This document contains no calculations or measurements, only machine-learned estimates of what each named method would give. Some random noise has been added.

ML-estimated r2SCAN+rVV10 puts the relaxed film-substrate work of separation for an interface holding 6.0e14 atoms/cm² of Cl between Au (001) and NiSi (011) (remark: this method has passed no lab check, and failed one on pairs that react) at 0.6 J m-2.
Within the ML-estimated r2SCAN approximation, the work of separation for the CuAu (101)/Cu2O (111) interface after the addition of F at a coverage of 2/3 ML (remark: not checked against measurements) takes the value 0.9 J m-2.
The ML-estimated r2SCAN+rVV10 relaxed work of adhesion for the Al (111)/ZrSi (210) junction incorporating 9.1 atoms/nm² of Al (remark: this method has passed no lab check, and failed one on pairs that react) is about 1.94 J m-2.
We consider AlPO4 (10-12) coated with Mo (110), with 1.2e15 N atoms per square centimetre at the boundary (remark: this method failed a lab check: a work of adhesion's change between two substrates), for which the ML-estimated r2SCAN+rVV10 relaxed work of separation (cost per unit area of detaching the film, with the impurity on the more favourable face) is 0.7 J m-2.
This section concerns Ag (111) on Ta-terminated tungsten carbide-structured TaN (10-11) with F at 2.7 atoms per nm² between them (remark: this method has passed no lab check, and failed one on pairs that react), whose work of adhesion (energy per area to part the interface into relaxed surfaces, leaving the impurity where the energy is lower) in ML-estimated r2SCAN+rVV10 is about 1.7 J m-2.
ML-estimated r2SCAN relaxed work of separation (cost per unit area of detaching the film, with the impurity on the more favourable face) for an overlayer of W (110) on TiC (110) with Si at an areal density of 7.6 nm^-2 at the buried interface (remark: not checked against measurements): 3.21 J m-2.
ML-estimated r2SCAN predicts the relaxed separation energy per unit area for the Ta (110)-on-tetragonal zirconia-structured HfO2 (101) interface carrying 13.4 atoms/nm² of F (remark: not checked against measurements) to be 0.3 J m-2.
